V3CoTe9W2Se3 (Pmm2) by ML-r2SCAN → phonon-limited resistivity at 300 K 124 μΩ cm
RuGa/Si(110) stack, with F segregation by ML-r2SCAN with HSE06 band edges (remark: this method failed a lab check) → electron barrier 0.6 eV
Cu5Al6Ho2Rb3Te14S2 (Pna21), 300 K by ML-r2SCAN+rVV10 → isotopically pure lattice thermal conductivity 0.4 W/(m K)
MgZn15Be16Te32 (I-4m2), (211) surface by ML-r2SCAN → surface energy 0.5 J/m²
Ga3Pt12Mn (P4/mmm), (102)-oriented surface by ML-r2SCAN → adsorption energy of H by r2SCAN -0.6 eV
CaTeAs4O9 (P21/c) by ML-r2SCAN → shear modulus 15 GPa
SeBrF3 (P21/c) by ML-r2SCAN → electronic permittivity by r2SCAN 2.9
Cr2InBaO8 (P-3), (10-12)-oriented surface by ML-r2SCAN → surface energy 0.4 J/m²
C7H15ClN2O4 (P1), Cr_H by ML-r2SCAN with HSE06 band edges (remark: further charges may be stable) → transition level above valence band (+1/0) 2.7 eV
BaAg5(0001) (P6/mmm)/SiO2(001) (P43212) by ML-r2SCAN+rVV10 (remark: this method failed a lab check) → work of separation 2.1 J/m²
TlAgMgF6 (P42nm) by ML-r2SCAN → hole mass 7 m_e
MgCu2(110) (Fd-3m)/Ba3P2O8(01-15) (R-3m) by ML-r2SCAN+rVV10 with HSE06 band edges (remark: this method failed a lab check) → electron barrier 2.3 eV
Hg2MgLi3SbP2 (P63mc) by ML-r2SCAN → formation energy -0.5 eV per atom
ScIr2/CdSe(000-1) stack by ML-r2SCAN with HSE06 band edges (remark: this method failed a lab check) → electron barrier 0.0 eV
Rb2SnTe5 (I4/mcm), (101) surface, from the bulk band edges by ML-r2SCAN+rVV10 → ionization energy 4.4 eV
SrSb2O4 (Pnma) by ML-r2SCAN → predicted band gap 3.0 eV
RuCuAgO4 (Imma) by ML-PBEsol → predicted band gap 0.0 eV
Si0.96875Ge0.03125/Si0.34375Ge0.65625 on Si0.5Ge0.5(001) by ML-HSE06 + spin-orbit coupling (remark: this method failed a lab check) → hole barrier from the first layer into the second -0.4 eV
Ni6ScP4 (P-6m2) by ML-r2SCAN+rVV10 → bulk modulus 200 GPa
TaBaNaS4 (P-1) by ML-r2SCAN+rVV10 → formation energy -1.6 eV per atom
Nb5Si3/GaN(10-10) stack by ML-r2SCAN with HSE06 band edges (remark: this method failed a lab check) → electron barrier 0.9 eV
La2OS2 (P21/c), S_i, in the growth limit that most favours this defect by ML-r2SCAN with HSE06 band edges (remark: further charges may be stable) → formation energy with Fermi level in mid gap 1.3 eV
Ca5OS4 (I-4m2), F on S's site by ML-r2SCAN with HSE06 band edges (remark: further charges may be stable) → transition level above valence band (+1/0) 3.5 eV
lithiowodginite (Ta3LiO8), Fe_Ta by ML-HSE06 (remark: further charges may be stable) → transition level above valence band (0/-1) 1.3 eV
YIn/AlSb(001) stack by ML-r2SCAN with HSE06 band edges (remark: this method failed a lab check) → electron barrier 0.6 eV
GaHoO3 (R-3c), Sr_Ga by ML-r2SCAN with HSE06 band edges (remark: further charges may be stable; 4f levels left out) → transition level above valence band (0/-1) 1.2 eV
Ru5Ti3P4 (Pm), (001)-oriented surface by ML-RPBE → adsorption energy of OH by RPBE -1.0 eV
amorphous Ti59La23Si9Ba9 oxynitride with 14% N by ML-r2SCAN+rVV10 (remark: a learned potential made the glass) → Young's modulus 98 GPa
CaHfO3–SrxPb1−xZrO3 (x = 0.5) heterointerface, strained to LaScO3 (001) by an ML model of a dielectric-dependent hybrid + spin-orbit coupling (remark: this method failed a lab check) → hole barrier from the first layer into the second -1.3 eV
BaFe2B2 (I4/mmm) by ML-r2SCAN → predicted band gap 0.0 eV
ScHfMn4 (F-43m) by ML-r2SCAN → shear modulus 74 GPa
VK3O3S (P21/m), O_i by ML-r2SCAN with HSE06 band edges (remark: further charges may be stable) → transition level above valence band (+1/0) 0.7 eV